Surrogate-model predictions for possibly hypothetical materials.

formula & space group & case & theory & VBM depth below vacuum [eV] \\
\hline
CuCdInS$_3$ & No. 20 & (101) face & ML-r²SCAN & 5.32 \\
CaMnSiS$_4$ & No. 40 & (110) face & ML-r²SCAN+D4 & 5.90 \\
UO$_2$(SO$_4$) (uranyl sulfate) & No. 14 & (10$\bar{1}$) face & ML-r²SCAN & 8.54 \\
La$_2$Zr$_2$SiO$_9$ & No. 12 & (131) face & ML-r²SCAN & 6.23 \\
Sn$_2$SI$_2$ & No. 166 & (0001) face & ML-r²SCAN+rVV10 & 5.42 \\
BiAlO$_3$ & No. 62 & (121) face & ML-r²SCAN+rVV10 & 6.10 \\
TlThSe$_2$Cl & No. 11 & (102) face & ML-r²SCAN+rVV10 & 5.80 \\
Rb3NiO2 & P41212 & (001) surface & ML-r²SCAN & 1.35 \\
VO(TaO$_4$) & No. 2 & (001) face & ML-r²SCAN+rVV10 & 8.70 \\
PbTe$_2$O$_7$ & No. 19 & (001) face & ML-r²SCAN & 7.10 \\
Li$_2$MgF$_4$ & No. 74 & (101) face & ML-r²SCAN+U & 8.00 \\
C$_{16}$H$_{12}$O$_5$S & No. 2 & (013) face & ML-r²SCAN+rVV10 & 5.72 \\